Estimates, from a fitted model

Columns: ML-estimated formation energy [eV atom⁻¹]; ML-estimated Debye temperature [K]
Te₄Tb₂Cd (Pnma, #62) = -1.3 165
BeCo₃Cl₈ = -1.2 215
germanium carbide = 0.12 741
La₂Ga₂Hg = -0.64 225
Zr₁₀TiSn₆Mo₈ = -0.43 322
In₇Au₃ = -0.22 173
Rb₃MnZnFe₃F₁₈ = -2.7 313
bismuth monoxide = -1.0 191
Mn9Nb3Pt5 = -0.43 329
Mg₂IN (I4₁/amd, #141) = -1.0 341
Cs₄Zn₃As₂Mo₂O₁₆ = -2.0 254
FeI = -0.27 147
Fe₇Rh₃O₁₅ = -1.5 513
Ca₄Nb₆Cd₂O₂₁ = -2.9 458
In₀.₉₆Ga₀.₀₄P = -0.35 306
NiIr5 (Cmmm) = 0.01 381
europium(III) bromide = -2.0 149
Zr₂Pt = -0.8 204
Ti₀.₉₁Zn₀.₀₉O₂ = -3.2 655
SmFeO2.832S0.15 = -2.7 413
Nd₀.₂₅Gd₀.₇₅CoO₂.₉₆₈ = -2.6 486
Cs₂NaNdI₆ = -1.7 112
HfCu = -0.19 253
Sn₂SeN₂ = -0.11 323